Estimated by a model fitted to DFT

1. HfO2 (space group Pca21), complex of substitutional lutetium on the hafnium sublattice and an yttrium atom occupying a hafnium site: ML-estimated HSE06 binding energy (positive if they attract) (Lu_Hf(-1) + Y_Hf(-1) → Lu_Hf–Y_Hf(-2)) -0.16 eV
2. m-ZrO2, substitutional F on the O site immediately neighbouring the Cu_i defect: estimated HSE06 complex binding energy, F_O(+1) + Cu_i(+2) → F_O–Cu_i(+3) -0.35 eV
3. 4H-SiC, Cl_C-S_C pair: ML-HSE06 association energy for Cl_C(+3) + S_C(+2) → Cl_C–S_C(+5) -2.42 eV